Rough figures, taken from calculations and perturbed at random

monoclinic HfO2 (space group P21/c), Ba on Hf's site next to a vacancy of O by approximate DFT-HSE06 (remark: the host may rearrange around Ba_Hf–v_O(+2); a lower state of Ba_Hf–v_O(+2) may be missing) => (0/2+) transition level above the valence band 0.63 eV
alpha-quartz SiO2, H–B defect pair (H(i)–B(Si)) by approximate DFT-HSE06 (remark: B_Si–H_i(-2) is lower with its parts further apart; the host may rearrange around B_Si–H_i(-2)) => (2−/0) transition level above the valence band 6.72 eV